ML-r2SCAN+rVV10 predicts that amorphous Co82Ge18 oxide (remark: a learned potential made the glass) has a density of 5.3 g/cm³.
ML-r2SCAN+rVV10 predicts that Se66Si26Te8 glass (remark: a learned potential made the glass) has a density of 3.6 g/cm³.
ML-r2SCAN gives non-crystalline Ni75B14Co11 (remark: a learned potential made the glass) a density of 8.6 g/cm³.
ML-r2SCAN+rVV10 predicts that amorphous Zr46Hf36Al18 oxynitride with 60% N (remark: a learned potential made the glass) has a density of 7.0 g/cm³.
ML-r2SCAN+rVV10 predicts that amorphous Al64Si36 oxynitride with 13% N (remark: a learned potential made the glass) has a density of 2.9 g/cm³.
ML-r2SCAN gives amorphous Fe52La23Co11Na14 (remark: a learned potential made the glass) a density of 5.9 g/cm³.
ML-r2SCAN+rVV10 gives amorphous Al48Ta24Zr19Sc9 oxide (remark: a learned potential made the glass) a density of 5.3 g/cm³.
ML-r2SCAN+rVV10 predicts that amorphous Zr38Si28La25Hf9 oxynitride with 50% N (remark: a learned potential made the glass) has a density of 5.6 g/cm³.
ML-r2SCAN gives amorphous Zr85Y15 (remark: a learned potential made the glass) a density of 6.2 g/cm³.
ML-r2SCAN+rVV10 predicts that Ta2O5-SiO2-HfO2-Al2O3 glass (molar ratio 20.8:40.3:29.9:9.1) (remark: a learned potential made the glass) has a density of 5.7 g/cm³.
ML-r2SCAN+rVV10 gives SnO2-In2O3-SiO2-GeO2 glass (molar ratio 77.4:7.5:7.5:7.5) (remark: a learned potential made the glass) a density of 6.2 g/cm³.
ML-r2SCAN+rVV10 predicts that As41Sb35In18S6 glass (remark: a learned potential made the glass) has a density of 5.8 g/cm³.
ML-r2SCAN gives non-crystalline Zr75P15Si10 (remark: a learned potential made the glass) a density of 6.1 g/cm³.
ML-r2SCAN gives non-crystalline Cr56Ga32B12 (remark: a learned potential made the glass) a density of 6.7 g/cm³.
ML-r2SCAN+rVV10 gives amorphous Ge20S28Ag3Te49 (remark: a learned potential made the glass) a density of 4.7 g/cm³.
ML-r2SCAN+rVV10 gives amorphous Sb20Ge80 (remark: a learned potential made the glass) a density of 5.5 g/cm³.